Surrogate-model predictions

Fm-3m NaCl(100) on Fdd2 PdF4(010) / ML-predicted r²SCAN+rVV10 / ideal work of separation (W$_{sep}$) 0.65 J/m^2
ruthenium aluminide (100)/CaGe$_2$O$_5$(010) stack / ML-predicted r²SCAN+rVV10 (remark: this method failed a lab check: work of separation) / ideal work of separation (W$_{sep}$) 1.79 J/m^2
platinum(001)/rhenium trioxide (110) / ML-predicted r²SCAN+rVV10 (remark: this method has passed no lab check, and failed one on pairs that react) / separation work 0.75 J/m^2
zirconium carbide (100)/palladium silicide (10$\bar{1}$0) stack / ML-predicted r²SCAN+rVV10 / ideal work of separation (W$_{sep}$) 3.18 J/m^2
nickel disilicide (110)/titanium aluminide (001) stack / ML-predicted r²SCAN+rVV10 / ideal work of separation (W$_{sep}$) 4.12 J/m^2
molybdenum monocarbide (10$\bar{1}$0)/zinc diselenide (100) stack / ML-predicted r²SCAN+rVV10 (remark: this method failed a lab check: work of separation) / ideal work of separation (W$_{sep}$) 1.44 J/m^2
Cr$_5$B$_3$(101)/Co$_2$MnGa(100) stack / ML-predicted r²SCAN+rVV10 / ideal work of separation (W$_{sep}$) 5.65 J/m^2
ruthenium diboride (110)/NdSF(001) stack / ML-predicted r²SCAN+rVV10 (remark: this method failed a lab check: work of separation) / ideal work of separation (W$_{sep}$) 1.35 J/m^2
I-4 Zr3Te(100) on Fm-3m Au(100) / ML-predicted r²SCAN+rVV10 / ideal work of separation (W$_{sep}$) 3.17 J/m^2
thorium(111)/nickel(110) stack / ML-predicted r²SCAN+rVV10 / ideal work of separation (W$_{sep}$) 4.24 J/m^2
I41/amd Sn(110) on Cmcm BaPd(010) / ML-predicted r²SCAN+rVV10 / ideal work of separation (W$_{sep}$) 1.14 J/m^2
YZn(100)/Ba$_3$GeO(010) stack / ML-predicted r²SCAN+rVV10 (remark: this method failed a lab check: work of separation) / ideal work of separation (W$_{sep}$) 1.04 J/m^2